A fitted model's guesses for known or invented materials.

## (001)-oriented Nb2MgO4 surface (space group Cmcm)
ML-DFT (r2SCAN) results
r²SCAN adsorption energy of N: -0.58 eV

## La3Zr4 (space group Cmcm), (133) surface
an ML model of the study of adsorption in HSE06 (starting from r2SCAN's structures) results
oxygen adsorption energy calculated with the HSE06 hybrid functional: -3.35 eV

## (110)-oriented SnFeSc surface (space group I4/mmm)
ML-RPBE results
N adsorption energy (RPBE): -1.08 eV

## (001)-oriented V2Ta7KC9 surface (space group P4/mmm)
ML-RPBE results
H adsorption energy (RPBE): -0.07 eV

## (011)-oriented V2NbSb surface (space group Ama2)
an ML model of the study of adsorption in HSE06 (starting from r2SCAN's structures) results
oxygen adsorption energy calculated with the HSE06 hybrid functional: -2.66 eV

## (10-14)-oriented P2CN surface (space group R-3m)
ML-RPBE results
OH adsorption energy using the revised PBE functional of Hammer, Hansen and Nørskov: -0.07 eV

## (10-10)-oriented Sn2Pd7IrSb6 surface (space group P-3m1)
ML-DFT (r2SCAN) results
r²SCAN adsorption energy of H: -0.40 eV

## (211)-oriented InIr5Pd2B2 surface (space group P4/mbm)
ML-DFT (r2SCAN) results
r2SCAN-calculated adsorption energy E_ads for NH3: -1.24 eV

## YTe (space group P63/mmc), (10-10) surface
ML-RPBE results
OH adsorption energy using the revised PBE functional of Hammer, Hansen and Nørskov: -2.08 eV

## (10-13)-oriented ReCs6P4 surface (space group P63mc)
ML-RPBE results
H adsorption energy (RPBE): -0.26 eV

## (130)-oriented BeMg2O3 surface (space group Immm)
ML-RPBE results
OH adsorption energy using the revised PBE functional of Hammer, Hansen and Nørskov: 1.62 eV

## (0001)-oriented Ir3Mn2N surface (space group P63/mmc)
ML-RPBE results
H adsorption energy (RPBE): -0.49 eV

## (10-11)-oriented AlCo3Si4 surface (space group R-3m)
an ML model of the study of adsorption in HSE06+D4 (starting from r2SCAN's structures) results
energy of adsorption of CO from the D4-corrected HSE06 hybrid functional: -1.70 eV

## Sr2Ir2O7 (space group Imma), (001) surface
an ML model of the study of adsorption in HSE06+D4 (starting from r2SCAN's structures) results
energy of adsorption of NH3 from the D4-corrected HSE06 hybrid functional: -1.52 eV

## (111)-oriented Ir2RuO7 surface (space group P42/mmc)
ML-RPBE results
O adsorption energy (RPBE): 1.68 eV

## Fe3Co4Ge (space group Im-3m), (100) surface
ML-RPBE results
S adsorption energy (RPBE): -2.37 eV

## FeZn3 (space group Pm-3m), (111) surface
ML-BEEF-vdW, on RPBE's structures results
BEEF-vdW sulfur adsorption energy E_ads: -1.30 eV

## (10-12)-oriented Ga2Rh3Fe surface (space group P-3m1)
an ML model of the study of adsorption in HSE06 (starting from r2SCAN's structures) results
hydrogen adsorption energy calculated with the HSE06 hybrid functional: -0.72 eV

## (010)-oriented Ni6NbSb surface (space group Pmm2)
ML-RPBE results
H adsorption energy (RPBE): -0.61 eV

## Mg3Cu20In6 (space group Pmma), (012) surface
an ML model of the study of adsorption in HSE06+D4 (starting from r2SCAN's structures) results
energy of adsorption of OH from the D4-corrected HSE06 hybrid functional: -0.93 eV

## Ru21PdSr17Te2 (space group I4mm), (001) surface
ML-RPBE results
OH adsorption energy using the revised PBE functional of Hammer, Hansen and Nørskov: -1.36 eV

## (001)-oriented lead pyrotantalate surface (space group C2)
ML-RPBE results
H adsorption energy (RPBE): 0.66 eV

## Cu3Se8 (space group R-3), (10-10) surface
an ML model of the study of adsorption in HSE06+D4 (starting from r2SCAN's structures) results
fluorine adsorption energy E_ads at the HSE06-D4 level: 0.82 eV

## Hf3P2 (space group R-3m), (01-15) surface
an ML model of the study of adsorption in HSE06 (starting from r2SCAN+rVV10's structures) results
hydrogen adsorption energy calculated with the HSE06 hybrid functional: -1.46 eV

## (21-31)-oriented Be14PC4N3 surface (space group R-3)
ML-RPBE results
CH3 adsorption energy using the revised PBE functional of Hammer, Hansen and Nørskov: 1.13 eV

## (0001)-oriented RhReY6O14 surface (space group P-1)
an ML model of the study of adsorption in HSE06 (starting from r2SCAN's structures) results
E_ads of OH (HSE06): 0.79 eV

## (001)-oriented BiPd5Te2 surface (space group I4/mmm)
ML-RPBE results
OH adsorption energy using the revised PBE functional of Hammer, Hansen and Nørskov: 1.46 eV

## (10-10)-oriented Sn3CuZr5 surface (space group P63/mcm)
an ML model of the study of adsorption in HSE06+D4 (starting from r2SCAN's structures) results
energy of adsorption of CO from the D4-corrected HSE06 hybrid functional: -2.78 eV

## HgMo2O7 (space group Cmc21), (130) surface
an ML model of the study of adsorption in HSE06 (starting from r2SCAN+rVV10's structures) results
sulfur adsorption energy calculated with the HSE06 hybrid functional: 1.05 eV

## (100)-oriented ZrY2As3 surface (space group I4/mmm)
ML-RPBE results
OH adsorption energy using the revised PBE functional of Hammer, Hansen and Nørskov: -0.72 eV

## (101)-oriented InCr4Sc5SeS8 surface (space group Pmmm)
ML-RPBE results
CO adsorption energy using the revised PBE functional of Hammer, Hansen and Nørskov: -1.09 eV

## (111)-oriented Co20Mo3B6 surface (space group Fm-3m)
an ML model of the study of adsorption in HSE06+D4 (starting from r2SCAN's structures) results
fluorine adsorption energy E_ads at the HSE06-D4 level: -1.17 eV